Estimated by a model fitted to DFT

[estimated r²SCAN+rVV10] TbTe(100) (Fm-3m) on a CdS(10-10) (P6_3mc) substrate (remark: this method failed a lab check: work of separation): work of separation = 0.8 J/m²
[estimated r²SCAN+rVV10] FeCo(110) (Pm-3m) on a Pd3Sn(110) (Pm-3m) substrate: work of separation = 3.5 J/m²
[estimated r²SCAN+rVV10] Tc(10-10) (P6_3/mmc) on an Y3Ge5(001) (Fdd2) substrate: work of separation = 3.3 J/m²
[estimated r²SCAN+rVV10] TmIn3(100) (Pm-3m) on a RuAl(110) (Pm-3m) substrate: work of separation = 3 J/m²
[estimated r²SCAN+rVV10] Al2SiO5(001)/La(001) interface (remark: this method failed a lab check: a work of adhesion's change between two substrates): work of separation = 1.8 J/m²
[estimated r²SCAN+rVV10] Fm-3m Pb(111) on Fm-3m TaC(100): work of separation = 1.1 J/m²
[estimated r²SCAN+rVV10] NbN(110)/Ir(001) interface (remark: this method has passed no lab check, and failed one on pairs that react): work of separation = 4.5 J/m²
[estimated r²SCAN+rVV10] PtSb(10-11) (P6_3/mmc) on a LiH(100) (Fm-3m) substrate (remark: this method failed a lab check: work of separation): work of separation = 1.3 J/m²
[estimated r²SCAN+rVV10] I4/mmm NbPd3(001) on Pnma SrRuO3(010): work of separation = 4.3 J/m²
[estimated r²SCAN+rVV10] La(100) (Fm-3m) on a La2Zr2O7(110) (Fd-3m) substrate (remark: this method failed a lab check: work of separation): work of separation = 1.5 J/m²
[estimated r²SCAN+rVV10] Im-3m V(111) on Ibam SiS2(100) (remark: this method failed a lab check: work of separation): work of separation = 2.9 J/m²
[estimated r²SCAN+rVV10] Pd2Si(0001) (P-62m) on a Hf3AlN(001) (Cmcm) substrate: work of separation = 3.7 J/m²
[estimated r²SCAN+rVV10] Im-3m Mo(100) on Fm-3m Mg2Sn(110) (remark: this method failed a lab check: work of separation): work of separation = 2.8 J/m²
[estimated r²SCAN+rVV10] I4/mmm MoSi2(001) on P42/m PdS(110) (remark: this method failed a lab check: work of separation): work of separation = 1.8 J/m²
[estimated r²SCAN+rVV10] Ac(110) (Fm-3m) on a CoB(210) (Pnma) substrate: work of separation = 2.9 J/m²
[estimated r²SCAN+rVV10] TmAu(110) (Pm-3m) on a CuAl2(110) (I4/mcm) substrate: work of separation = 2.4 J/m²
[estimated r²SCAN+rVV10] ZrNi3(0001) (P6_3/mmc) on a HoRh(110) (Pm-3m) substrate: work of separation = 3.3 J/m²
[estimated r²SCAN+rVV10] RhSi(100) (P2_13) on a Pd(111) (Fm-3m) substrate: work of separation = 3.8 J/m²
[estimated r²SCAN+rVV10] NbSb2(001) (C2/m) on a Nb3B4(001) (Immm) substrate: work of separation = 4 J/m²
[estimated r²SCAN+rVV10] LaScO3(100)/Ca(001) interface (remark: this method failed a lab check: a work of adhesion's change between two substrates): work of separation = 1.1 J/m²
[estimated r²SCAN+rVV10] BiPO4(10-10) (P3_121) on a NaH(100) (Fm-3m) substrate: work of separation = 0.8 J/m²
[estimated r²SCAN+rVV10] Pm-3m Ni3Si(111) on P63/mmc Li3P(10-10) (remark: this method failed a lab check: work of separation): work of separation = 1.5 J/m²
[estimated r²SCAN+rVV10] AlTi4N3(0001) (P6_3/mmc) on a Sr3BiN(100) (Pm-3m) substrate (remark: this method failed a lab check: work of separation): work of separation = 2 J/m²
[estimated r²SCAN+rVV10] Pm-3m NiAl(110) on P4/nmm NdOCl(001) (remark: this method failed a lab check: work of separation): work of separation = 0.3 J/m²
[estimated r²SCAN+rVV10] Ir(111) (Fm-3m) on a Ti3Al(0001) (P6_3/mmc) substrate: work of separation = 6.1 J/m²
[estimated r²SCAN+rVV10] Mo(100) (Im-3m) on a LiGa(100) (Fd-3m) substrate: work of separation = 3.7 J/m²
[estimated r²SCAN+rVV10] BaAg5(0001) (P6/mmm) on a TaGe2(0001) (P6_222) substrate: work of separation = 2 J/m²
[estimated r²SCAN+rVV10] Sn(110) (I4_1/amd) on a Ca2PI(0001) (R-3m) substrate (remark: this method failed a lab check: work of separation): work of separation = 0.4 J/m²
[estimated r²SCAN+rVV10] Pd-ended PdCoO2(0001)/Al3Sc(111) interface (remark: this method has passed no lab check, and failed one on pairs that react): work of separation = 5.2 J/m²
[estimated r²SCAN+rVV10] Pm-3m NbIr3(110) on Pnma CaZrO3(100) (remark: this method failed a lab check: work of separation): work of separation = 2.7 J/m²
[estimated r²SCAN+rVV10] P-62m NaO(10-10) on P212121 KAs(001): work of separation = 0.8 J/m²
[estimated r²SCAN+rVV10] BiTi8O7(010) (Cmmm) on a Cu(100) (Fm-3m) substrate: work of separation = 2.2 J/m²